Compound	Functional	Remark	Threshold-voltage change (ΔVTH) [V]
amorphous SiO2/HfO2 stack with an oxide layer whose cations are 75% germanium and 25% sodium	ML-r²SCAN	a learned potential made the glass; this method failed a lab check; the HfO2 is largely crystalline	-0.555